ML estimates for real and hypothetical materials

As4Ni2PtLi (R-3m) was studied in ML-r²SCAN, where its Drude plasma frequency equals 4.2 eV.
a-Al23.3Ba12.3Si7.3Hf2.7O28.3N26.1 was studied in ML-r2SCAN+rVV10 (remark: a learned potential made the glass), where its elastic modulus equals 102 GPa.
Al on Be's site in BeGeAs2 (I-42d) was studied in ML-HSE06 (remark: further charges may be stable), where its (0/-1) charge transition level above the VBM equals 1.5 eV.
Within ML-r²SCAN, SiO2/HfO2 (amorphous, oxide dipole layer with Ce/Be = 75/25) (remark: a learned potential made the glass; this method failed a lab check; the HfO2 is largely crystalline) is found to have a ΔVt of -0.42 V.
Within ML-r2SCAN with HSE06 band edges, a VSi2 contact to β-Ga2O3(100) (remark: this method failed a lab check) is found to have an n-type Schottky barrier height of 0.3 eV.
A lithium interstitial defect in Ag2SnTeS2 (Cmc21) (optimal growth conditions for forming the defect) was studied in ML-r2SCAN+rVV10 with HSE06 band edges (remark: further charges may be stable), where its formation energy with the Fermi level at midgap equals 0.6 eV.
PtTi4Te8(10-10) (P-3m1) was studied in ML-r²SCAN, where its work function φ equals 4.9 eV.
Ba2Na3CaAl2As5 (P-1) was studied in ML-r2SCAN+rVV10, where its electron band mass equals 0.6 m_0.
Within ML-HSE06, Pt2NbSe3 (P-3m1) is found to have a predicted energy gap of 0.0 eV.
triclinic HfZrO4(001) [baddeleyite (001)] contacted by fcc Co(100) was studied in ML-r2SCAN+rVV10 with HSE06 band edges (remark: this method failed a lab check), where its n-type Schottky barrier height equals 1.5 eV.
the Ga(010)/CeO2(110) interface was studied in ML-r2SCAN+rVV10 with HSE06 band edges, where its n-type Schottky barrier height equals 0.7 eV.
Within ML-r2SCAN with HSE06 band edges, a nitrogen-for-carbon substitution in SiC (R3m) (remark: further charges may be stable) is found to have a (+1/0) charge transition level above the VBM of 2.8 eV.